# Values estimated by a neural network for known or invented materials

compound, method, result
Ba2MgWO6 (100)/CuInSe2 (110) heterostructure, ML-r²SCAN+rVV10 with HSE06 band edges, E_v(Ba2MgWO6) - E_v(CuInSe2) -2.21 eV
P63/mmc CaIn2P2(0001) on I-43m Ca4Al6O13(100), ML-r²SCAN+rVV10 with HSE06 band edges, E_v(CaIn2P2) - E_v(Ca4Al6O13) 3.72 eV
AlInN2 (110) [wurtzite (10-10)]/rhombohedral GeTe (11-20) heterostructure, ML-r²SCAN+rVV10 with HSE06 band edges, E_v(AlInN2) - E_v(GeTe) -2.16 eV
Fm-3m KBr(110) on P3221 CaIr2P2(10-10), ML-r²SCAN+rVV10 with HSE06 band edges, E_v(KBr) - E_v(CaIr2P2) -3.84 eV
"KBr (100)/TiO2 (100) [P42/mnm] heterostructure, fit 2", ML-r²SCAN+rVV10 with HSE06 band edges, E_v(KBr) - E_v(TiO2) 1.17 eV
CuGaO2 (01-12)/ZnSnAs2 (110) heterostructure, ML-r²SCAN+rVV10 with HSE06 band edges, E_v(CuGaO2) - E_v(ZnSnAs2) -0.89 eV
monoclinic Al2O3 (100)/monoclinic Al2O3 (100) heterostructure, ML-r²SCAN+rVV10 with HSE06 band edges, E_v(film) - E_v(substrate) -0.01 eV
LiBr (100)/PtS (101) heterostructure, ML-r²SCAN+rVV10 with HSE06 band edges, E_v(LiBr) - E_v(PtS) -2.08 eV
MgO (100)/PbClF (001) heterostructure, ML-r²SCAN+rVV10 with HSE06 band edges, E_v(MgO) - E_v(PbClF) 1.98 eV
Sr3GaN3 (0001)/zinc-blende BN (110) heterostructure, ML-r²SCAN+rVV10 with HSE06 band edges, E_v(Sr3GaN3) - E_v(BN) 0.83 eV
Pbcn MgTe2O5(110) on F-43m GaAs(110), ML-r²SCAN+rVV10 with HSE06 band edges, E_v(MgTe2O5) - E_v(GaAs) -1.40 eV
Sb2TeSe2 (0001)/CdAs2O6 (10-11) heterostructure, ML-r²SCAN+rVV10 with HSE06 band edges, E_v(Sb2TeSe2) - E_v(CdAs2O6) 3.79 eV
Li3TaO4 (001)/Cu2CdSiTe4 (001) heterostructure, ML-r²SCAN+rVV10 with HSE06 band edges, E_v(Li3TaO4) - E_v(Cu2CdSiTe4) -3.36 eV
Fm-3m NiO(100) on Fd-3m Si(110), ML-r²SCAN+rVV10 with HSE06 band edges, E_v(NiO) - E_v(Si) -1.32 eV
CoAsS (120)/Ba3MgNb2O9 (10-12) heterostructure, ML-r²SCAN+rVV10 with HSE06 band edges, E_v(CoAsS) - E_v(Ba3MgNb2O9) 2.26 eV
HfSiO4 (100)/Ba2PdF6 (100) heterostructure, ML-r²SCAN+rVV10 with HSE06 band edges, E_v(HfSiO4) - E_v(Ba2PdF6) -0.27 eV
ilmenite-type CaSnO3 (0001)/Ca2Ge (001) heterostructure, ML-r²SCAN+rVV10 with HSE06 band edges, E_v(CaSnO3) - E_v(Ca2Ge) -5.07 eV
CaS (100)/Ag2ZnSnS4 (001) heterostructure, ML-r²SCAN+rVV10 with HSE06 band edges, E_v(CaS) - E_v(Ag2ZnSnS4) -0.50 eV
"Pb2ZrTiO6 (110) [perovskite (100)]/rhombohedral Al2O3 (0001) heterostructure, fit 3", ML-r²SCAN+rVV10 with HSE06 band edges, E_v(Pb2ZrTiO6) - E_v(Al2O3) 1.25 eV
"Ge2Sb2Te5 (0001)/Zn2V2O7 (110) heterostructure, fit 2", ML-r²SCAN+rVV10 with HSE06 band edges, E_v(Ge2Sb2Te5) - E_v(Zn2V2O7) 3.15 eV
F-43m SiC(110) on P21/c Ag2SiS3(001), ML-r²SCAN+rVV10 with HSE06 band edges, E_v(SiC) - E_v(Ag2SiS3) -0.01 eV
BeO (10-10)/AlP (110) heterostructure, ML-r²SCAN+rVV10 with HSE06 band edges, E_v(BeO) - E_v(AlP) -3.32 eV
P21/c Ba2TiO4(001) on R-3m SrZrN2(10-14), ML-r²SCAN+rVV10 with HSE06 band edges, E_v(Ba2TiO4) - E_v(SrZrN2) -2.77 eV
Cu2SiSe3 (010)/InGaP2 (001) [zincblende (100)] heterostructure, ML-r²SCAN+rVV10 with HSE06 band edges, E_v(Cu2SiSe3) - E_v(InGaP2) 0.24 eV
SrH2 (001)/Te (10-10) heterostructure, ML-r²SCAN+rVV10 with HSE06 band edges, E_v(SrH2) - E_v(Te) -1.39 eV
ZnSe (110)/MgTe (10-10) heterostructure, ML-r²SCAN+rVV10 with HSE06 band edges, E_v(ZnSe) - E_v(MgTe) -0.15 eV
"PbS (100)/Ge (110) heterostructure, fit 4", ML-r²SCAN+rVV10 with HSE06 band edges, E_v(PbS) - E_v(Ge) -0.45 eV
TlInSe2 (100)/SrBr2 (100) heterostructure, ML-r²SCAN+rVV10 with HSE06 band edges, E_v(TlInSe2) - E_v(SrBr2) 1.69 eV
LiO (11-20)/rhombohedral Al2O3 (0001) heterostructure, ML-r²SCAN+rVV10 with HSE06 band edges, E_v(LiO) - E_v(Al2O3) 0.47 eV
CuBr (110)/ScAl3N4 (010) [wurtzite (11-20)] heterostructure, ML-r²SCAN+rVV10 with HSE06 band edges, E_v(CuBr) - E_v(ScAl3N4) 1.41 eV
CaO (100)/rhombohedral Ga2O3 (0001) heterostructure, ML-r²SCAN+rVV10 with HSE06 band edges, E_v(CaO) - E_v(Ga2O3) 1.22 eV
Sc2Se3 (001)/CaZn2As2 (10-11) heterostructure, ML-r²SCAN+rVV10 with HSE06 band edges, E_v(Sc2Se3) - E_v(CaZn2As2) -0.95 eV